Estimated by a model fitted to DFT

{"formula": "alpha-Al2O3", "sg": "R-3c", "case": "Ge on Al's site next to interstitial C", "xc": "surrogate hybrid DFT (HSE06)", "remark": "shallow levels aren't counted", "transition level above valence band (-1/-2) [eV]": 6.23}
{"formula": "hexagonal boron nitride", "case": "pair made of substitutional Si on the B site and substitutional Nb on the B site", "xc": "surrogate hybrid DFT (HSE06)", "remark": "shallow levels aren't counted", "transition level above valence band (0/-1) [eV]": 3.83}
{"formula": "monoclinic hafnia", "case": "pair made of substitutional Ag on the Hf site and substitutional Ag on the Hf site", "xc": "ML-hybrid DFT (HSE06)", "remark": "shallow levels aren't counted", "transition level above valence band (+1/0) [eV]": 0.38}
{"formula": "4H-SiC", "sg": "P63mc", "case": "F on C's site next to interstitial Li", "xc": "estimated hybrid DFT (HSE06)", "remark": "shallow levels aren't counted", "transition level above valence band (+2/+1) [eV]": 2.01}
{"formula": "HfZrO4", "sg": "Pc", "case": "In on Hf's site next to Si on O's site, an ordered alloy", "xc": "surrogate hybrid DFT (HSE06)", "remark": "shallow levels aren't counted", "transition level above valence band (+3/+1) [eV]": 3.03}
{"formula": "gallium nitride", "case": "pair made of the K interstitial and substitutional Cd on the Ga site", "xc": "ML-hybrid DFT (HSE06)", "remark": "shallow levels aren't counted", "transition level above valence band (+1/0) [eV]": 0.05}
{"formula": "α-quartz silica", "sg": "P3_221", "case": "pair made of a Si monovacancy and substitutional Mg on the Si site", "xc": "estimated hybrid DFT (HSE06)", "remark": "shallow levels aren't counted", "transition level above valence band (-4/-5) [eV]": 6.52}
{"formula": "aluminum nitride", "case": "pair made of substitutional P on the N site and substitutional O on the N site", "xc": "surrogate hybrid DFT (HSE06)", "remark": "shallow levels aren't counted", "transition level above valence band (+1/-1) [eV]": 4.87}
{"formula": "zinc oxide", "case": "pair made of the Cl interstitial and the C interstitial", "xc": "ML-predicted hybrid DFT (HSE06)", "remark": "shallow levels aren't counted", "transition level above valence band (+2/+1) [eV]": 0.97}
{"formula": "ceria (CeO2)", "sg": "Fm-3m", "case": "F on O's site next to K on Ce's site", "xc": "ML-predicted hybrid DFT (HSE06)", "remark": "shallow levels aren't counted", "transition level above valence band (+2/+1) [eV]": 0.54}